Q: What does ML-r²SCAN give for GaNb on amorphous HfO2 with 7 O/nm² between them (remark: a learned potential made the glass)?
A: The unrelaxed W_sep is 2.87 J m-2.